ML estimates for possibly hypothetical materials (not first-principles results)

Task: estimate the ML-r2SCAN+rVV10 result for amorphous Si51Al49 oxynitride with 8% N (remark: a learned potential made the glass).
Answer: formation energy -2.87 eV/atom

Q: What does ML-DFT (r2SCAN) give for Cd2Cu2La2S12Sn3 (space group P2_1/m)?
A: The mean electron mass is 0.36 m_e.

Q: What does ML-r2SCAN with HSE06 band edges give for a Re2P/6H-SiC(000-1) Schottky junction (remark: this method failed a lab check)?
A: The electron barrier is 1.32 eV.

Q: What does ML-DFT (r2SCAN) give for ClO8PPr4 (space group Pmn2_1)?
A: The bulk modulus is 99 GPa.

Q: What does ML-r2SCAN with HSE06 band edges give for N_O in BBa3O3P (space group P6_3/mmc) (in the growth limit that most favours this defect) (remark: further charges may be stable)?
A: The formation energy with Fermi level in mid gap is 0.83 eV.

Q: What does ML-r2SCAN+U give for Ca3Mg2Zn3O12 (space group I41/acd)?
A: The hole mass is 5.3 m_e.

Q: What does ML-hybrid DFT (HSE06) give for Al_Th in Pb5S15ThTi4 (space group Cmm2) (remark: further charges may be stable)?
A: The transition level above valence band (0/-1) is 0.10 eV.

Task: estimate the ML-DFT (r2SCAN) result for KO6Rb3Sn2 (space group C2/c).
Answer: mean electron mass 0.43 m_e

Q: What does ML-r2SCAN, quasi-harmonic to first order give for C3GaHf2 (space group Immm)?
A: The mean linear thermal expansion at 300 K by r2SCAN is 7.0 10⁻⁶/K.

Q: What does ML-r2SCAN+rVV10 give for the (100) surface of BaY2S4 (space group Pnma)?
A: The surface energy is 0.81 J/m2.

Q: What does ML-DFT (r2SCAN) give for N17Zn3 (space group R-3)?
A: The predicted band gap is 0.18 eV.

Task: estimate the ML-DFT (r2SCAN) result for Fe7SiZr4 (space group R-3m).
Answer: energy of formation -0.31 eV/atom

Task: estimate the ML-HSE06 + SOC result for the InxGa1−xAs (x = 0.0625)/Ir heterojunction, (001) orientation, at the in-plane lattice constant of InP (remark: this method failed a lab check).
Answer: hole barrier from the first layer into the second 0.31 eV

Task: estimate the ML-r2SCAN+rVV10 result for Br3F3LiNa5 (space group I4cm).
Answer: hole mass 2.78 m_e

Task: estimate the ML-r2SCAN+rVV10 result for amorphous P16Te55Se29 (remark: a learned potential made the glass).
Answer: Young's modulus 17.6 GPa

Task: estimate the ML-hybrid DFT (HSE06) result for MgS3SeSiZn2 (space group Cm).
Answer: predicted band gap 2.74 eV